Compound	Space group	Functional	Static dielectric constant ε_0
La2ScAlO6	R-3	ML-HSE06 hybrid DFT	31.1
MoSc2O6	#136	ML-r2SCAN meta-GGA	57.0